Values estimated by a neural network for known or invented materials (not simulated directly).

Calculations on BaGa₂Sb₂O₇ (space group R32) with ML-DD-r2SCANH with spin-orbit coupling yield an estimated electronic band gap of 5.63 eV. Calculations on Ca₂MnO₃ (space group Cmc2₁) with ML-HSE06 yield an estimated electronic band gap of 3.12 eV.